Surrogate-model predictions

crystal & case & theory & remark & (-/+) CTL above the VBM [eV] \\
\hline
A-lanthanum oxide & substitutional B on the La site paired with substitutional Ge on the La site (BLa–GeLa) & ML-predicted hybrid DFT (HSE06) & shallow levels aren't counted & 3.37 \\